TiNaKF₆ (Pnma), at 300 K; ML-r²SCAN; lattice contribution to thermal conductivity in the isotopically pure limit: 0.91 W m⁻¹ K⁻¹
Hf₅Si₃/AlGaN₂(10-10); ML-r²SCAN with HSE06 band edges (remark: this method failed a lab check); electron Schottky barrier: 1.45 eV
La₃SbSe₃C₂(210) slab (Pna2₁), from the bulk band edges; ML-r²SCAN; ionization potential: 4.32 eV
Pt₃Sn(111) contact to 1L-MoSi₂N₄; ML-r²SCAN+rVV10; unrelaxed work of adhesion: 0.47 J/m^2
WZrCu₆S₈ (F-43m); ML-HSE; electronic contribution to the dielectric constant: 5.44
In(101)/GeO₂(0001) (quartz type) stack; ML-r²SCAN+rVV10 (remark: this method failed a lab check); interfacial cleavage energy: 0.31 J/m^2
MoV₄AlSc₂O₁₅ (R3); ML-r²SCAN+U (remark: without LO-TO splitting); highest optical phonon frequency at Γ: 806 cm⁻¹
In in the Al matrix (T = 400 K); ML-r²SCAN; GB segregation free energy: -0.52 eV
CaRh2IrGa4 (R-3m), (0001) surface; ML-r²SCAN; E_vac − EF: 2.54 eV
Al₃PdRh₂(10-10) slab (P6₃/mmc); ML-r²SCAN; E_vac − EF: 4.63 eV
crystalline HfAlN2 on amorphous Al2O3 with 4.5 O/nm² between them; ML-r²SCAN (remark: a learned potential made the glass); unrelaxed W_sep: 4.34 J/m^2
Zn4CdSe2S3 (P63mc), Se migration by the interstitial mechanism, path: the easiest; ML-HSE06 on a learned potential's paths; migration barrier: 0.40 eV
LaHf3Zr8N4 (Amm2), (001) surface; ML-r²SCAN; E_vac − EF: 2.76 eV
glassy Si₁₇.₄Al₈Ti₆.₂Sr₄.₇O₆₃.₈; ML-r²SCAN with HSE06's shift (remark: a learned potential made the glass; this method failed a lab check); predicted Tauc gap energy ET: 4.67 eV
Cu₄Ta₆Zr₃Th₂ (P-3m1); ML-r²SCAN; compression modulus: 125 GPa
glassy antimony-selenium-sulfur (17 at.% Sb, 27 at.% Se and 56 at.% S); ML-HSE (remark: a learned potential made the glass); predicted bandgap energy with band tails omitted: 2.01 eV